Surrogate-model predictions

ML-predicted HSE06 hybrid DFT predicts that B on Si's site next to Zn on Si's site in β-Si3N4 in P63/m (remark: shallow levels aren't counted) has a (2−/3−) CTL above the VBM of 2.5 eV.
ML-estimated HSE06 hybrid DFT gives Si on N's site next to W on Al's site in wurtzite AlN in P63mc (remark: shallow levels aren't counted) a (3+/2+) CTL above the VBM of 0.64 eV.
ML-predicted HSE06 hybrid DFT predicts that Be on Al's site next to Li on Al's site in α-Al2O3 in R-3c (remark: shallow levels aren't counted) has a (2−/3−) CTL above the VBM of 2.56 eV.
ML-HSE06 hybrid DFT gives As on Ge's site next to Au on Si's site in zinc-blende SiGe in F-43m (an ordered alloy) (remark: shallow levels aren't counted) a (−/2−) CTL above the VBM of 1 eV.